## InGa₃P₂As₂ (space group C2)
ML-r2SCAN+rVV10 results
predicted band gap Eg: 1.21 eV

## B₆O₃N₄ (0001) (space group P6₃/m)
ML-r2SCAN results
VBM depth below vacuum: 6.45 eV

## LaRh₃–O-terminated diamond(110) interface
ML-r2SCAN with HSE06 band edges results
remark: this method failed a lab check
n-type SBH: 3.59 eV

## ordered GaSb₀.₅As₀.₅ (space group P-4m2), point defect Hg_{Ga}, in the growth that favours it most
ML-r2SCAN+rVV10 with HSE06 band edges results
remark: further charges may be stable
formation energy (EF = Eg/2): 0.58 eV

## Cu2ZnThS4 (space group P21/m), (100) surface
ML-r2SCAN+rVV10 results
VBM depth below vacuum: 5.41 eV

## AlAs₁₋ₓPₓ (x = 0.1875)/InₓGa₁₋ₓP (x = 0.3125) grown on AlAs₀.₈₇₅P₀.₁₂₅(001)
ML-HSE06+SOC results
remark: this method failed a lab check
conduction band offset Ec(In₀.₃₁₂₅Ga₀.₆₈₇₅P) − Ec(AlAs₀.₈₁₂₅P₀.₁₈₇₅): 0.23 eV

## CsLaHgS3 (space group Cmcm), S vacancy
ML-HSE06 results
remark: further charges may be stable
donor level (+/0) above Ev: 1.23 eV

## Si₁₋ₓGeₓ (x = 0.53125)/ZnS₀.₁₈₇₅Se₀.₇₅Te₀.₀₆₂₅ grown on Si₀.₈₇₅Ge₀.₁₂₅(001)
ML-HSE06+SOC results
remark: this method failed a lab check
valence band offset Ev(Si₀.₄₆₈₇₅Ge₀.₅₃₁₂₅) − Ev(ZnS₀.₁₈₇₅Se₀.₇₅Te₀.₀₆₂₅): 0.95 eV